# Properties predicted by machine learning (not calculations)

[ML-r2SCAN+rVV10] SrRhGe2 (Cmcm): plasmonic quality −ε1/ε2 at 633 nm = 0.33
[ML-DFT (r2SCAN)] MgAl28V2Ag7Pd16 (P4/mmm): plasmonic quality −ε1/ε2 at 633 nm = 0.25
[ML-DFT (r2SCAN)] Au3 Cr1 (Pm-3m): plasmonic quality −ε1/ε2 at 633 nm = 0.55
[ML-DFT (r2SCAN)] Po1 Zn1 Zr4 (Cmmm): plasmonic quality −ε1/ε2 at 633 nm = 0.04
[ML-DFT (r2SCAN)] B2 Sc1 (Imm2): plasmonic quality −ε1/ε2 at 633 nm = 0.00
[ML-DFT (r2SCAN)] BaLa2Ta2 (P4/mbm): plasmonic quality −ε1/ε2 at 633 nm = 0.19
[ML-DFT (r2SCAN)] Ni7Pt6Au2 (Fd-3m): plasmonic quality −ε1/ε2 at 633 nm = 0.65
[ML-DFT (r2SCAN)] Hg3 Zr5 (P4/mmm): plasmonic quality −ε1/ε2 at 633 nm = 0.04
[ML-DFT (r2SCAN)] In2 Ir2 Y5 (P1): plasmonic quality −ε1/ε2 at 633 nm = 0.08
[ML-DFT (r2SCAN)] Ba3PdAu (Amm2): plasmonic quality −ε1/ε2 at 633 nm = 0.32
[ML-DFT (r2SCAN)] Al1 Ga4 Pd1 (I422): plasmonic quality −ε1/ε2 at 633 nm = 0.45
[ML-DFT (r2SCAN)] ScZr2In2 (I4/mmm): plasmonic quality −ε1/ε2 at 633 nm = 0.05
[ML-DFT (r2SCAN)] Ni6 Rh1 Sr2 Zn1 (C2/m): plasmonic quality −ε1/ε2 at 633 nm = 0.29
[ML-DFT (r2SCAN)] Ag1 Al1 Sr1 Zn1 (R3m): plasmonic quality −ε1/ε2 at 633 nm = 0.74
[ML-DFT (r2SCAN)] Pt1 Rh1 Sc2 (Fm-3m): plasmonic quality −ε1/ε2 at 633 nm = 0.83
[ML-DFT (r2SCAN)] Ga2 Hf6 Sb1 (P-62m): plasmonic quality −ε1/ε2 at 633 nm = 0.05